Surrogate-model predictions

compound  method  remark  work of separation [J/m²]
Bi(0001)/TiSi₂(111) (C49 structure) stack  ML-predicted r2SCAN+rVV10  this method has passed no lab check, and failed one on pairs that react  0.68
Pm-3m Pd3Sn(100) on Pnma TiB(101)  ML-predicted r2SCAN+rVV10  -  4.49